Machine-learning estimates (not calculations)

According to ML-r2SCAN+rVV10, the Pt(111)/ML BiOCl junction has an unrelaxed separation energy per unit area of 0.46 J/m².
According to ML-r2SCAN+rVV10, the Ga(010)/ML MoSi2N4 junction has an unrelaxed separation energy per unit area of 0.25 J/m².
According to ML-r2SCAN+rVV10, the IrTe2/ML WSSe (Se side down) junction has an unrelaxed separation energy per unit area of 0.31 J/m².
According to ML-r2SCAN+rVV10, the TaS2/ML PdSe2 junction has an unrelaxed separation energy per unit area of 0.31 J/m².
At the ML-r2SCAN+rVV10 level, the Ti2CCl2/ML MoTe2 junction shows an unrelaxed separation energy per unit area of 0.27 J/m².
At the ML-r2SCAN+rVV10 level, the MoSi2(110)/ML SnO junction shows an unrelaxed separation energy per unit area of 1.30 J/m².
According to ML-r2SCAN+rVV10, the NiSi2(110)/ML BiOI junction has an unrelaxed separation energy per unit area of 0.29 J/m².
At the ML-r2SCAN+rVV10 level, monolayer α-In2Se3 (octahedral In down) on Rh(110) shows an unrelaxed separation energy per unit area of 2.68 J/m².
According to ML-r2SCAN+rVV10, the Ti2CCl2/ML phosphorene junction has an unrelaxed separation energy per unit area of 0.26 J/m².
At the ML-r2SCAN+rVV10 level, the graphite/ML BiOBr junction shows an unrelaxed separation energy per unit area of 0.26 J/m².
According to ML-r2SCAN+rVV10, monolayer BiOI on PdBi2 has an unrelaxed separation energy per unit area of 0.29 J/m².
At the ML-r2SCAN+rVV10 level, the HfN(100)/ML ZrS2 junction shows an unrelaxed separation energy per unit area of 2.18 J/m².
At the ML-r2SCAN+rVV10 level, monolayer GaTe on NbSe2 shows an unrelaxed separation energy per unit area of 0.26 J/m².
At the ML-r2SCAN+rVV10 level, the Pb(111)/ML GaTe junction shows an unrelaxed separation energy per unit area of 0.33 J/m².
According to ML-r2SCAN+rVV10, the Cu(100)/ML PdSe2 junction has an unrelaxed separation energy per unit area of 2.01 J/m².
At the ML-r2SCAN+rVV10 level, the Ag(110)/ML PtS2 junction shows an unrelaxed separation energy per unit area of 0.93 J/m².
At the ML-r2SCAN+rVV10 level, the TiS2/ML ZrSe3 junction shows an unrelaxed separation energy per unit area of 0.30 J/m².
According to ML-r2SCAN+rVV10, monolayer h-BN on CoSi2(111) has an unrelaxed separation energy per unit area of 0.29 J/m².
According to ML-r2SCAN+rVV10, monolayer InSe on Pt(111) has an unrelaxed separation energy per unit area of 0.88 J/m².
At the ML-r2SCAN+rVV10 level, the Sn(100)/ML SnO junction shows an unrelaxed separation energy per unit area of 0.36 J/m².
According to ML-r2SCAN+rVV10, the TaS2/ML GaSe junction has an unrelaxed separation energy per unit area of 0.26 J/m².
According to ML-r2SCAN+rVV10, the Bi(01-12)/ML PdS2 junction has an unrelaxed separation energy per unit area of 0.37 J/m².
According to ML-r2SCAN+rVV10, monolayer Sb2Te3 on TiSe2 has an unrelaxed separation energy per unit area of 0.27 J/m².